Estimates, from a fitted model

Columns: ML-estimated Debye temperature [K]; ML-estimated coefficient of linear thermal expansion [10⁻⁶/K]; ML-estimated volume modulus [GPa]; ML-estimated melting point [K]
CuIr2Te3.9S0.1: 160 10 80 1200
CuGe3Te: 241 13 52 740
O4TiCa2: 612 13 140 2100
YAl3C3: 752 7.4 160 2200
CeY5Sn: 208 11 45 1500
VGeCoRh: 315 11 210 1600
CoAsPO: 441 9 120 1300
EuGa6Mn6: 367 17 90 1300
LaSiNi3: 295 12 110 1500
CaAs12Ru4: 358 10 130 1500
In2SiO5: 464 7.3 130 2000
EuHo2: 141 22 20 1300
CdTe0.4S0.6: 182 4.3 53 1400
CeCdSi2: 300 14 80 1500
GdZnPt: 208 14 100 1600
LuInPd2: 231 15 120 1800
TmAs2: 274 12 80 1600
Sr2Cr3(VO)2: 362 13 90 1700
O4N: 209 41 8 220
Ca3.8Tm0.2Bi3: 180 19 41 1500
Nd5V3O7S6: 345 11 110 1800
BaGaN: 263 15 54 1200
Ti4Mn2O: 453 11 170 1700
Ga20.8Mo4S0.2: 255 14 90 930